Output of a DFT surrogate for materials that may not exist

| compound | method | remark | RI at 633 nm |
|---|---|---|---|
| glassy Y₂O₃–WO₃–Ga₂O₃ (79.6 mol% Y₂O₃, 14.8 mol% WO₃, 5.6 mol% Ga₂O₃) | ML-r2SCAN with HSE06's shift | a learned potential made the glass; this method failed a lab check | 2.005 |
| glassy Y₂O₃–MgO (34.2 mol% Y₂O₃, 65.8 mol% MgO) | ML-r2SCAN with HSE06's shift | a learned potential made the glass; this method failed a lab check | 1.890 |
| amorphous In77Ta12Fe11 oxide | ML-r2SCAN with HSE06's shift | a learned potential made the glass; this method failed a lab check | 2.117 |
| glassy WO₃–Li₂O–B₂O₃ (57.1 mol% WO₃, 24.3 mol% Li₂O, 18.6 mol% B₂O₃) | ML-r2SCAN with HSE06's shift | a learned potential made the glass; this method failed a lab check | 1.773 |